Values estimated by a neural network for possibly hypothetical materials (not simulated directly):

ML-r2SCAN meta-GGA predicts that paired Ga-on-V and V-on-Ga antisites in monoclinic GaVO4 in P2/c, monoclinic (charge: 0) has an E_f (close antisite pair) of 0.8 eV.
ML-r2SCAN meta-GGA predicts that the In_Nb–Nb_In double antisite in monoclinic InNbO4 (charge: 0) has an E_f (close antisite pair) of 1.2 eV.
ML-r2SCAN+rVV10 predicts that As and Ag on each other's sites in Ti5Ni2Ag2As7 in P-4b2 (charge: 0) has an E_f (close antisite pair) of 1.4 eV.
ML-r2SCAN meta-GGA gives the Ca_Rh–Rh_Ca double antisite in rhombohedral CaRhF6 in R-3, rhombohedral (charge: 0) an E_f (close antisite pair) of 3.0 eV.
ML-r2SCAN+rVV10 predicts that Bi and Ge on each other's sites in Bi4GeSe7 in Pm (charge: 0) has an E_f (close antisite pair) of -0.1 eV.
ML-r2SCAN meta-GGA predicts that paired Mg-on-V and V-on-Mg antisites in cubic Mg12VNi8Bi3 in Fd-3m, cubic (charge: 0) has an E_f (close antisite pair) of 0.6 eV.
ML-r2SCAN meta-GGA gives the Co_Ni–Ni_Co double antisite in spinel NiCo2S4 (charge: 0) an E_f (close antisite pair) of 0.2 eV.
ML-r2SCAN meta-GGA predicts that In and Zn on each other's sites in Zn9Ga2In in P4/mmm (charge: 0) has an E_f (close antisite pair) of -0.1 eV.
ML-r2SCAN meta-GGA predicts that the Co_P–P_Co double antisite in orthorhombic Co3P in Pnma, orthorhombic (charge: 0) has an E_f (close antisite pair) of 2.1 eV.
ML-r2SCAN meta-GGA predicts that the Ge_Bi–Bi_Ge double antisite in hexagonal BiGe3 in P6/mmm, hexagonal (charge: 0) has an E_f (close antisite pair) of 0.3 eV.
ML-r2SCAN meta-GGA gives Mn and Sn on each other's sites in MnTi6SnO16 in Cmm2 (charge: 0) an E_f (close antisite pair) of -0.3 eV.
ML-r2SCAN meta-GGA predicts that the Ra_Sb–Sb_Ra double antisite in orthorhombic RaSb2O6 in Cmcm, orthorhombic (charge: 0) has an E_f (close antisite pair) of 7.3 eV.
ML-r2SCAN meta-GGA predicts that Nb and W on each other's sites in NbW7 in Im-3m (charge: 0) has an E_f (close antisite pair) of 0.0 eV.
ML-r2SCAN+rVV10 gives the Zr_Te–Te_Zr double antisite in rhombohedral Zr3Te4 in R-3m, rhombohedral (charge: 0) an E_f (close antisite pair) of 4.9 eV.
ML-r2SCAN meta-GGA gives the Te_Hf–Hf_Te double antisite in hexagonal HfTe6RuPt4 in P6/mmm, hexagonal (charge: 0) an E_f (close antisite pair) of 2.1 eV.
ML-r2SCAN meta-GGA gives Al and Si on each other's sites in Sr3Al3SbSi2O14 in P321 (charge: 0) an E_f (close antisite pair) of 1.1 eV.
ML-r2SCAN+rVV10 gives the Ga_In–In_Ga double antisite in tetragonal ordered In0.75Ga0.25Sb in I-42m, tetragonal (charge: 0) an E_f (close antisite pair) of 0.0 eV.
ML-r2SCAN meta-GGA gives the Ba_Ag–Ag_Ba double antisite in monoclinic Ba2Mg2Ag in C2/c, monoclinic (charge: 0) an E_f (close antisite pair) of 1.4 eV.
ML-r2SCAN meta-GGA gives the Si_Ba–Ba_Si double antisite in orthorhombic BaPtSi in Pnma, orthorhombic (charge: 0) an E_f (close antisite pair) of 3.8 eV.
ML-r2SCAN+U predicts that O and Bi on each other's sites in Bi12MnO20 in C2 (charge: 0) has an E_f (close antisite pair) of 3.7 eV.
ML-r2SCAN meta-GGA gives Zn and Sn on each other's sites in Au2Zn2Sn in I4/mmm (charge: 0) an E_f (close antisite pair) of 0.6 eV.
ML-r2SCAN meta-GGA predicts that the Ga_Pd–Pd_Ga double antisite in orthorhombic SrPd5Ga2 in Immm, orthorhombic (charge: 0) has an E_f (close antisite pair) of 1.3 eV.
ML-r2SCAN meta-GGA gives the Cu_Ge–Ge_Cu double antisite in hexagonal GeCuSn in P63mc, hexagonal (charge: 0) an E_f (close antisite pair) of 0.7 eV.